At the ML-r2SCAN meta-GGA level, La2ScInCO (space group C222) shows an imaginary part of the dielectric constant due to interband transitions at 3 eV of 9.0.
At the ML-r2SCAN+rVV10 with HSE06 band edges level, tetragonal SnO (001) with a cubic Au (110) overlayer (remark: this method failed a lab check) shows a p-type barrier height of 0.43 eV.
According to ML-r2SCAN+rVV10, Be2MgS3 (space group Imm2) (at 300 K) has a phononic part of the thermal conductivity of 30.3 W m-1 K-1.
According to ML-r2SCAN+rVV10, Fe(110) on HfGeO4(001) (scheelite structure) has an interfacial spacing d of 1.46 Å.